Machine-learning estimates, not calculations

Compound, Theory, Remark, Result
P63mc BeO(10-10) covered by P21/c La2Si2O7(001), ML-estimated r2SCAN+rVV10, -, work of separation (WoS) 1.4 J/m^2
P4/nmm WO3(001) covered by I4/mmm Sr2TiO4(001), ML-estimated r2SCAN+rVV10, -, work of separation (WoS) 0.5 J/m^2
R-3m B6O(0001) covered by Fd-3m LaRu2(111), ML-estimated r2SCAN+rVV10, this method failed a lab check: work of separation, work of separation (WoS) 4 J/m^2
I4/mmm In(110) on Fm-3m K2PtCl6(111), ML-estimated r2SCAN+rVV10, this method failed a lab check: work of separation, work of separation (WoS) 0.4 J/m^2
Pb(001) on MoC(10−11) (tungsten carbide structure), ML-estimated r2SCAN+rVV10, "this method has passed no lab check, and failed one on pairs that react", interfacial cleavage energy 1.8 J/m^2
P-6m2 NbN(10-10) on P6/mmm ScB2(11-20), ML-estimated r2SCAN+rVV10, -, work of separation (WoS) 2.8 J/m^2
P63/mmc Re(0001) covered by Pm-3m FeNi3(111), ML-estimated r2SCAN+rVV10, -, work of separation (WoS) 4.9 J/m^2
R-3m LiPb(10-11) covered by P63/mmc NiAs(10-11), ML-estimated r2SCAN+rVV10, -, work of separation (WoS) 1.8 J/m^2
Fddd Ag2SO4(011) covered by R3m BaTiO3(11-20), ML-estimated r2SCAN+rVV10, -, work of separation (WoS) 1.3 J/m^2
F-43m CdTe(111)B covered by Fm-3m Pd(111), ML-estimated r2SCAN+rVV10, this method failed a lab check: work of separation, work of separation (WoS) 1.9 J/m^2
Pnma IrSi(101) on I41/a SrZnF4(101), ML-estimated r2SCAN+rVV10, this method failed a lab check: work of separation, work of separation (WoS) 1.3 J/m^2
Fm-3m Pt(100) covered by P-6m2 MoC(10-10), ML-estimated r2SCAN+rVV10, -, work of separation (WoS) 5.6 J/m^2